Be4Se3S (P-4m2) (at 300 K) was studied in ML-r²SCAN+rVV10, where its frequency at which the normalised accumulated lattice thermal conductivity reaches 90% equals 180 cm^-1. Within ML-r²SCAN, F2O4SnZn2 (Pnma) (at 300 K) is found to have a frequency at which the normalised accumulated lattice thermal conductivity reaches 90% of 144 cm^-1. AlBa2F8V (Cmmm) (at 300 K) was studied in ML-r²SCAN+U, where its frequency at which the normalised accumulated lattice thermal conductivity reaches 90% equals 273 cm^-1. Within ML-r²SCAN+rVV10, Ag2HfS4Zn (I-42m) (at 300 K) is found to have a frequency at which the normalised accumulated lattice thermal conductivity reaches 90% of 129 cm^-1. Ga5Sb3Te3 (Pmm2) (at 300 K) was studied in ML-r²SCAN+rVV10, where its frequency at which the normalised accumulated lattice thermal conductivity reaches 90% equals 84 cm^-1. LuMg2O6Sb (R3) (at 300 K) was studied in ML-r²SCAN, where its frequency at which the normalised accumulated lattice thermal conductivity reaches 90% equals 136 cm^-1. ZnGa2TiO6 (Amm2) (at 300 K) was studied in ML-r²SCAN+U, where its frequency at which the normalised accumulated lattice thermal conductivity reaches 90% equals 209 cm^-1. O7Pr2Ti2 (P-3m1) (at 300 K) was studied in ML-r²SCAN, where its frequency at which the normalised accumulated lattice thermal conductivity reaches 90% equals 361 cm^-1. Within ML-r²SCAN, V4Co5As5 (I-4) (at 300 K) is found to have a frequency at which the normalised accumulated lattice thermal conductivity reaches 90% of 160 cm^-1. Within ML-r²SCAN+rVV10, black As (at 300 K) is found to have a frequency at which the normalised accumulated lattice thermal conductivity reaches 90% of 123 cm^-1. Within ML-r²SCAN+rVV10, Cu2PuRb2Se4 (C2/m) (at 300 K) is found to have a frequency at which the normalised accumulated lattice thermal conductivity reaches 90% of 79 cm^-1. Within ML-r²SCAN, CaAlTaO5 (C2/c) (at 300 K) is found to have a frequency at which the normalised accumulated lattice thermal conductivity reaches 90% of 379 cm^-1.